Surrogate-model predictions

At the ML-predicted DFT-HSE06 level, a complex of substitutional Ge on the B site and H in an interstitial position in h-BN (P6₃/mmc) shows an Eb (neutral pair from neutral constituents, positive means attraction) of 3.81 eV.
According to ML-DFT-HSE06, Li on Ga's site next to O on As's site in zinc-blende GaAs (F-43m) (remark: shallow levels aren't counted) has a (0/-) level's depth below the conduction band minimum of 1.29 eV.
At the ML-predicted DFT-HSE06 level, a complex of substitutional Be on the Ga site and a N interstitial in wurtzite GaN (P6₃mc) shows an Eb (p-type limit, EF = Ev, positive means attraction) of 2.73 eV.
At the ML-DFT-HSE06 level, a complex of substitutional Cd on the Zn site and substitutional P on the O site in wurtzite OZn (P6₃mc) shows an Eb (Cd_Zn× + P_O′ ⇌ (Cd_Zn-P_O)′, positive means attraction) of 0.06 eV.
At the ML-predicted DFT-HSE06 level, a complex of substitutional Cl on the C site and substitutional F on the C site in 4H-CSi (remark: shallow levels aren't counted) shows a (0/-) level relative to the valence band maximum of 2.91 eV.
According to estimated DFT-r2SCAN, interstitial Bi (Biᵢ) diffusion in bixbyite O₃Y₂ (q=-1) has a migration barrier of 1.25 eV.
At the estimated DFT-HSE06 level, C on Zr's site next to Si on O's site in HfZrO4 (Pc) (an ordered alloy) (remark: shallow levels aren't counted) shows a (4-/6-) level relative to the valence band maximum of 5.34 eV.
At the ML-estimated DFT-HSE06 level, a complex of substitutional Lu on the In site and substitutional Ti on the Zn site in GaInO₄Zn (P2/m) (an ordered alloy) shows an Eb (EF = Ev + Eg/2, positive means attraction) of 0.11 eV.
At the ML-predicted DFT-HSE06 level, a complex of H in an interstitial position and vanadium in an interstitial position in 2H-MoS₂ (P6₃/mmc) shows an Eb (Hᵢ× + vanadiumᵢ• ⇌ (Hᵢ-vanadiumᵢ)•, positive means attraction) of 1.42 eV.
According to ML-estimated DFT-HSE06, a complex of substitutional Al on the Si site and substitutional Lu on the Si site in quartz (O₂Si) (P3₂21) has an Eb (Al_Si′ + Lu_Si′ ⇌ (Al_Si-Lu_Si)′′, positive means attraction) of -1.21 eV.
At the ML-estimated DFT-HSE06 level, Ca on Sr's site next to interstitial N in tetragonal SrTiO3 (I4/mcm) shows an Eb (Fermi level at the host's own trapped hole's level, positive means attraction) of 0.22 eV.
At the estimated DFT-HSE06 level, La on Hf's site next to a vacancy of Hf in HfO2 (Pca21) (remark: shallow levels aren't counted) shows a (2-/3-) level's depth below the conduction band minimum of 4.09 eV.
According to surrogate DFT-HSE06, a complex of substitutional Al on the Ga site and substitutional Te on the O site in β-Ga₂O₃ has an Eb (Al_Ga× + Te_O× ⇌ (Al_Ga-Te_O)×, positive means attraction) of -0.03 eV.
At the ML-predicted DFT-HSE06 level, Al on Zr's site next to Se on O's site in monoclinic ZrO2 (P21/c) (remark: shallow levels aren't counted) shows a (3+/+) level relative to the valence band maximum of 1.36 eV.
At the estimated DFT-HSE06 level, interstitial Cr (Crᵢ) diffusion in corundum Al₂O₃ (q=+1) shows a migration barrier of 3.18 eV.
According to ML-estimated DFT-HSE06, a complex of substitutional Mn on the Al site and substitutional P on the Al site in wurtzite AlN has an Eb (Mn_Al• + P_Al•• ⇌ (Mn_Al-P_Al)•••, positive means attraction) of -0.79 eV.
According to estimated DFT-HSE06, B on Ge's site next to S on O's site in rutile GeO2 (P42/mnm) (remark: shallow levels aren't counted) has a (+/0) level relative to the valence band maximum of 1.46 eV.
According to estimated DFT-HSE06, Be on In's site next to interstitial Cu in bixbyite In2O3 (Ia-3) (remark: shallow levels aren't counted) has a (2+/+) level relative to the valence band maximum of 0.9 eV.
According to ML-estimated DFT-HSE06, a complex of a substitutional F dopant and a substitutional Ge dopant in diamond (C) (remark: shallow levels aren't counted) has a (+/0) level's depth below the conduction band minimum of 3.11 eV.
At the surrogate DFT-HSE06 level, Mg on O's site next to Re on Mg's site in MgO (Fm-3m) (remark: shallow levels aren't counted) shows a (7+/6+) level relative to the valence band maximum of 1.34 eV.
According to estimated DFT-HSE06, Ag on Ca's site next to interstitial Co in CaF2 (Fm-3m) (remark: shallow levels aren't counted) has a (0/-) level relative to the valence band maximum of 7.38 eV.
According to ML-estimated DFT-HSE06, migration of the Ru_Ge–V_Ge pair in diamond-cubic Ge (q=+1) has a migration barrier of 1.47 eV.
At the surrogate DFT-r2SCAN level, migration of the S_Ti–V_Ti pair in C54 Si₂Ti shows a migration barrier of 3.79 eV.
At the ML-estimated DFT-r2SCAN level, migration of the Mg_Zn–V_Zn pair in zinc-blende TeZn (q=-2) shows a migration barrier of 1.31 eV.
At the ML-predicted DFT-HSE06 level, a complex of substitutional Sn on the Ge site and a Ge vacancy in zinc-blende GeSi (an ordered alloy) shows an Eb (Sn_Ge× + V_Ge× ⇌ (Sn_Ge-V_Ge)×, positive means attraction) of 0.46 eV.
According to ML-predicted DFT-r2SCAN, S migration by the vacancy mechanism in InP (F-43m) (zinc-blende, on P's site, paired with a vacancy of P, charge -2) has a migration barrier of 2.34 eV.
At the ML-estimated DFT-HSE06 level, a complex of substitutional Ca on the Sn site and substitutional Si on the Sn site in cassiterite (O₂Sn) shows an Eb (Ca_Sn× + Si_Sn• ⇌ (Ca_Sn-Si_Sn)•, positive means attraction) of 1.22 eV.
According to ML-DFT-HSE06, a complex of Cl in an interstitial position and Cu in an interstitial position in rutile O₂Ti (P4₂/mnm) has an Eb (neutral pair from neutral constituents, positive means attraction) of 0.72 eV.
At the surrogate DFT-HSE06 level, a complex of substitutional Sr on the La site and substitutional Ti on the La site in hexagonal La₂O₃ shows an Eb (Sr_La′ + Ti_La• ⇌ (Sr_La-Ti_La)×, positive means attraction) of 0.31 eV.